compound, symmetry, case, method, result
Y₆Lu₃Hf₃C₂N₄, #25, (102) surface, ML-RPBE, DFT (RPBE) adsorption energy for H* -1.1 eV
AlCd10Cu7, Amm2, (001) surface, ML-RPBE, DFT (RPBE) adsorption energy for H* 0.3 eV
TaFe, #221, (211) surface, an ML model of the study of adsorption in HSE06 (starting from r²SCAN's structures), energy of hydrogen adsorption with the Heyd–Scuseria–Ernzerhof (HSE06) functional -1.0 eV
V₃Ni₄, #71, (114) surface, ML-RPBE, DFT (RPBE) adsorption energy for H* -0.7 eV
Rh3SnIn2, Cmcm, (001) surface, an ML model of the study of adsorption in HSE06 (starting from r²SCAN's structures), energy of hydrogen adsorption with the Heyd–Scuseria–Ernzerhof (HSE06) functional -0.7 eV
Pd2AgCr, Fm-3m, (110) surface, ML-DFT-r2SCAN, ΔE_F* (r2SCAN) -1.0 eV
O3NiAs4, Pm, (10-1) surface, ML-RPBE, DFT (RPBE) adsorption energy for O* 1.3 eV
Ru7RhSn12, P21212, (011) surface, an ML model of the study of adsorption in HSE06 (starting from r²SCAN's structures), energy of fluorine adsorption with the Heyd–Scuseria–Ernzerhof (HSE06) functional -0.5 eV
Zr₆C₅, #12, (010) surface, ML-DFT-r2SCAN, ΔE_H* (r2SCAN) -1.2 eV
Ni₃Ru₃Al₄O₂, #115, (001) surface, an ML model of the study of adsorption in HSE06 (starting from r²SCAN's structures), energy of sulfur adsorption with the Heyd–Scuseria–Ernzerhof (HSE06) functional 0.1 eV
Mg3N2, R-3m, (01-15) surface, ML-DFT-r2SCAN, ΔE_F* (r2SCAN) -1.9 eV
K2TiTe3O12, R-3m, (11-20) surface, an ML model of the study of adsorption in HSE06 (starting from r²SCAN+rVV10's structures), E_ads of CO (HSE06) -0.8 eV